Read every value below as a machine-learned estimate of what the stated method would give, not as a calculation or measurement. Some random noise has been added.

ML-predicted HSE06 hybrid DFT pairing energy for neutral pair from neutral constituents (positive = bound) for the Pt interstitial complexed with a F-for-P substitution in 3C-gallium(III) phosphide: about 2.0 eV.
Applied to Ga-site Au adjacent to interstitial Hf in CuAu-type In₀.₅Ga₀.₅As (an ordered alloy), ML-predicted HSE06 hybrid DFT gives the pair binding energy for neutral defects (energy released on pairing) as 2.1 eV.
ML-predicted HSE06 hybrid DFT puts the binding energy (positive if they attract) (between neutral defects) for H on S's site next to interstitial Zr in 2H-WS2 (P63/mmc) at 2.5 eV.
Checked the ML-predicted HSE06 hybrid DFT association energy (energy released on pairing, with all species neutral) for bismuth on the S sublattice and ruthenium substituting for Mo side by side in single-layer MoS<sub>2</sub> and got 1.4 eV.
In the ML-predicted HSE06 hybrid DFT description of Se(As)–Ta(Ga) in gallium arsenide, the association energy (energy cost of separating the pair) for neutral defects is 0.23 eV.
What does ML-predicted HSE06 hybrid DFT give for the complex binding energy (energy released on pairing) for neutral defects of a vacancy of Se next to Mn on W's site in 2H-WSe2 (P63/mmc)? 0.92 eV.
Turning to substitutional C on the Ce site complexed with substitutional H on the O site in ceria (CeO2) (Fm-3m), the ML-predicted HSE06 hybrid DFT binding energy (positive if they attract) (between neutral defects) amounts to 3.82 eV.
For $\mathrm{Mo_{B}}$–$\mathrm{F_{As}}$ in cubic boron arsenide (F$\bar{4}$3m), the E$_{b}$ for neutral defects (positive = bound) expected from ML-predicted HSE06 hybrid DFT is about 3.2 eV.
For the fluorine–vacancy complex (FO–VTi) in anatase (titania), we find the ML-predicted HSE06 hybrid DFT binding energy (positive if they attract) (between neutral defects) to be about 3.9 eV.
With ML-predicted HSE06 hybrid DFT, the binding energy (positive if they attract) (between neutral defects) for a C–O defect pair (C(i)–O(i)) in 4H-SiC (P63mc) is 2.1 eV.
Evaluating the binding energy (neutral pair from neutral constituents, isolated defects minus complex) for Mn_i–F_C in 4H-SiC with ML-predicted HSE06 hybrid DFT gives about 3.45 eV.
For the complex formed by iron in an interstitial position and hydrogen in an interstitial position (Fe_i–H_i) in tetragonal SrTiO3, the binding energy (positive if they attract) (between neutral defects) at the ML-predicted HSE06 hybrid DFT level of theory is 0.88 eV.
The ML-predicted HSE06 hybrid DFT functional places the binding energy (positive if they attract) (between neutral defects) for the Ni_i–V_In center in indium monophosphide at 3.86 eV.
Here the binding energy E_b (neutral pair from neutral constituents, isolated defects minus complex) for the Ag–S complex (Ag_La–S_O) in rhombohedral lanthanum aluminium oxide (R-3c) is given by ML-predicted HSE06 hybrid DFT as 1.5 eV.
For the Ca_Zr–C_O pair in monoclinic ZrO2, the association energy for neutral defects (positive if bound) at the ML-predicted HSE06 hybrid DFT level of theory is 2.6 eV.
For the pair binding energy (> 0 is attractive) for neutral defects for the nickel–gallium complex (Ni_i–Ga_Ti) in anatase titanium(IV) oxide (I4_1/amd, #141), the ML-predicted HSE06 hybrid DFT value is 3.03 eV.
